Estimated by a model fitted to DFT

{"compound": "Sr(111) on YAlO3(100) (orthorhombic perovskite structure)", "method": "ML-estimated r²SCAN+rVV10", "remark": "this method failed a lab check: a work of adhesion's change between two substrates", "work of separation (WoS) [J/m2]": 1.06}